Machine-learning estimates, not calculations

surrogate HSE06 predicts that a Sc–Ge defect pair (Sc_Al–Ge_Al) in alpha-Al2O3 (space group R-3c) has a pairing energy (neutral pair from neutral constituents, positive if bound) of 0.17 eV.
estimated HSE06 gives Hf on B's site next to interstitial O in h-BN (space group P63/mmc) a pairing energy (Fermi energy at mid-gap, positive if bound) of 2.81 eV.
ML-HSE06 gives a Sn–Ga defect pair (Sn_Cd–Ga_Cd) in zinc-blende CdTe (space group F-43m) a pairing energy (Fermi energy at the conduction band edge, positive if bound) of 0.17 eV.
ML-HSE06 gives a Li–P defect pair (Li_i–P_Si) in diamond cubic Si (space group Fd-3m) a pairing energy (P_Si (q = +1) + Li_i (q = +1) + 2 e⁻ -> (P_Si-Li_i) (q = 0), positive if bound) of -0.01 eV.
ML-predicted HSE06 predicts that interstitial Co next to interstitial Cr in bixbyite In2O3 (space group Ia-3) has a pairing energy (Co_i (q = +2) + Cr_i (q = +2) -> (Co_i-Cr_i) (q = +4), positive if bound) of -1.14 eV.
surrogate HSE06 predicts that a Cu–B defect pair (Cu_i–B_Ge) in zinc-blende Si0.5Ge0.5 (long-range-ordered alloy) has a pairing energy (B_Ge (q = -1) + Cu_i (q = +1) -> (B_Ge-Cu_i) (q = 0), positive if bound) of 0.5 eV.
surrogate HSE06 predicts that a Zn–Ge defect pair (Zn_Sn–Ge_Sn) in tetragonal rutile SnO2 has a pairing energy (Ge_Sn (q = 0) + Zn_Sn (q = 0) -> (Ge_Sn-Zn_Sn) (q = 0), positive if bound) of 0.4 eV.
ML-estimated HSE06 gives a Mn–Lu defect pair (Mn_i–Lu_Zn) in ZnTe (space group F-43m) a pairing energy (neutral pair from neutral constituents, positive if bound) of 0.72 eV.
ML-estimated HSE06 gives a C–F defect pair (C_i–F_O) in monoclinic HfO2 (space group P21/c) a pairing energy (F_O (q = +1) + C_i (q = +1) -> (F_O-C_i) (q = +2), positive if bound) of -0.11 eV.
ML-HSE06 gives a Cl–Ca defect pair (Cl_i–Ca_Zr) in monoclinic ZrO2 (space group P21/c) a pairing energy (Fermi energy at the conduction band edge, positive if bound) of 0.25 eV.
estimated HSE06 gives Ta on Si's site next to a vacancy of N in Si2N2O (space group Cmc21) a pairing energy (Ta_Si (q = +1) + Va_N (q = 0) -> (Ta_Si-Va_N) (q = +1), positive if bound) of 1.5 eV.
ML-estimated HSE06 gives Sn on Al's site next to a vacancy of N in wurtzite AlN (space group P63mc) a pairing energy (Sn_Al (q = +1) + Va_N (q = 0) -> (Sn_Al-Va_N) (q = +1), positive if bound) of 1.78 eV.